These calculated values have been blurred a little, so none is exact.

For a S substitutional on O adjacent to a Ba substitutional on Hf in monoclinic hafnium(IV) oxide (P2_1/c), we find the approximate r2SCAN metastable trap level E_t − E_v (-/2-) to be about 1.7 eV.
Within approximate r²SCAN+rVV10 with HSE06 band edges, the valence band offset ΔE_v (positive if lower in the top layer) for 1L-LaOCl/1L-MoS2 (remark: this method failed a lab check: barrier for holes) comes to about 1.96 eV.
For Zn in place of Ge or Si at the interface of Si0.5Ge0.5 on Si(001) (0.84×10¹⁴ per cm²) (remark: the alloy is an ordered stand-in), approximate r2SCAN gives the impurity segregation energy (interface minus bulk Si0.5Ge0.5) as 0.11 eV.
Estimated migration barrier for 3D percolation for vacancy-assisted diffusion of substitutional F on O sites in rhombohedral lanthanum aluminium oxide (singly positive) (remark: At the highest saddle the closed shell isn't the lowest electronic state) (approximate r2SCAN): 3.47 eV.
The segregation energy per defect for a Σ5 twist (100) grain boundary in Cu with its roomy atom taken out, according to approximate r²SCAN (Ansatz, on a learned potential's structure, mesh ang: 32), is -1.3 eV.
For reference, the approximate r2SCAN impurity segregation energy (interface minus bulk GaAs) for C replacing As at the interface between In0.25Ga0.75As and the GaAs(001) substrate (0.78×10¹⁴ per cm²) is -0.12 eV.
For a trigonal AgScSe2(10-12)/hexagonal LiO(10-10) stack, the valence band offset ΔE_v (positive if lower in the substrate) expected from approximate r²SCAN+rVV10 with HSE06 band edges is 1.89 eV.
For a Nb0.7Al0.3O2.2/4H-SiC stack (remark: a learned potential made the glass; this method failed a lab check: barrier for electrons), we find the approximate r²SCAN with hybrid band edges electron injection barrier to be -0.04 eV.
The approximate HSE06 binding energy E_b for Fermi level at the conduction band minimum (isolated defects minus complex) for Be on Ga's site next to Mn on Ga's site in wurtzite GaN (P63mc) is about -0.6 eV.
Approximate HSE06 puts the migration energy barrier along the [0 0 1] direction for interstitial Br (Br(i)) diffusion in β-trisilicon tetranitride (singly positive) at 0.46 eV.
The approximate HSE06 functional places the trap depth E_c − E_t (2+/+) for a N self-interstitial adjacent to a Ge substitutional on Ga in hexagonal gallium mononitride at 2.20 eV.
Going by approximate r2SCAN, the relative energy (N-site substitution in the 6th GaN atomic layer vs. main interfacial site) for As in place of N at the interface of AlN on GaN(0001) (2.85×10¹⁴ per cm²) should be about -0.02 eV.
In approximate r2SCAN, the migration barrier for 3D percolation associated with vacancy-assisted diffusion of substitutional Mg on Sc sites in bixbyite scandium sesquioxide (net charge -4) (remark: The guest and the vacancy have formal charges of one sign, so they may repel, and be kept together only by the definition) is 2.54 eV.
